Estimates, from a fitted model

For each compound: ML-estimated shear modulus [gigapascals]; ML-estimated room-temperature thermal conductivity [W/(cm K)]
Mg3Sb0.995Sc0.4975Bi0.4975Te0.01, 26.0 0.0195
Na2MnGe2O6, 27.4 0.0291
Si0.21Ti2.79N4, 130 0.064
TiBeMo (Im-3m), 72 0.273
SrNdCrO4, 86 0.0290
KZnH3, 14.5 0.0279
Mg(KO)2, 23.4 0.0282
Ba0.92Ni4Sb8.14Sn3.86, 43.0 0.144
Zn2SiS4, 28.1 0.0313
Cs0.15Rb0.85Br, 6.6 0.0133
Ge0.91Sn0.09, 44.4 0.070
SmOF (samarium oxyfluoride), 65 0.0487
Ru0.5Co0.5O2, 91 0.129
Cd3P2F12, 11.7 0.0118